Estimated by a model fitted to DFT

ML-HSE06 run on 4H-SiC, As_Si substitutional defect with a single Sb atom replacing C as its nearest neighbour (remark: shallow levels aren't counted) finished: position of the +2/0 level above the VBM = 2.76 eV
ML-estimated HSE06 run on β-Si3N4 (P63/m), nearest-neighbor pair of a Cr_i interstitial and a Ti atom occupying a Si site (remark: shallow levels aren't counted) finished: transition level above valence band (0/-1) = 4.03 eV
ML-HSE06 run on crystalline InGaZnO4, with Ga and Zn ordered in rows, B replacing a Ga atom next to a Ca atom occupying a Ga site finished: complex binding energy for total charge +1 = 0.86 eV
estimated HSE06 run on monoclinic HfO2, interstitial Mn and one B atom in place of a host Hf atom side by side (remark: shallow levels aren't counted) finished: transition level above valence band (+4/+3) = 0.85 eV